# ML estimates for possibly hypothetical materials (not calculations)

ML-r²SCAN+rVV10 with HSE06 band edges gives I4/m Ta4N5(100) on P-4m2 InGaSb2(001) [zincblende (100)] (remark: this method failed a lab check) an electron barrier of 0.01 eV.
ML-HSE06 predicts that NaLi$_{2}$Bi$_{3}$Pd$_{3}$O$_{12}$ in Pc has a predicted band gap of 1.72 eV.
ML-HSE06 + SOC predicts that Cd$_{0.25}$Mg$_{0.75}$Se/InAs$_{0.0625}$P$_{0.9375}$ on a (001) InP substrate (remark: this method failed a lab check) has a hole barrier from the first layer into the second of -1.04 eV.
ML-r²SCAN+rVV10 with HSE06 band edges predicts that rhenium(0001)/silicon nitride (10−10) (α-silicon nitride structure) has an electron barrier of 3.90 eV.
ML-r²SCAN on a learned potential's paths predicts that V$_{Ga}$ migration in CaMgGa in Pnma (path: the easiest) has a migration barrier of 1.36 eV.
ML-r2SCAN gives crystalline Ta3HfC4 on amorphous Al2O3 (remark: a learned potential made the glass; this method failed a lab check) an effective work function of 3.79 eV.
ML-r2SCAN gives the (104) surface of Co2MnSn in P4/mmm a work function of 4.46 eV.
ML-r²SCAN+rVV10 gives a-La$_{0.46}$Y$_{0.25}$Zr$_{0.17}$Sr$_{0.12}$O$_{x}$N$_{y}$ (N/(N+O) = 0.29) (remark: a learned potential made the glass) a Young's modulus of 80 GPa.